Q: What does ML-r²SCAN give for La6Mg2Tl3Cu7S16 in No. 63?
A: The hole effective mass mp* is 2.46 m_e.

Task: estimate the ML-r²SCAN result for a neutral O monovacancy in Sr6Eu4Cu5Se5O30 in No. 99 (O-rich conditions).
Answer: E_form 0.81 eV

Task: estimate the ML-r²SCAN+rVV10 result for the MgCO3(10−14)–Pb(001) interface (remark: this method failed a lab check).
Answer: interfacial work of separation 0.28 J m-2

Task: estimate the ML-r²SCAN result for NaCaP(1 0 0) surface in No. 62.
Answer: surface energy 0.68 J m-2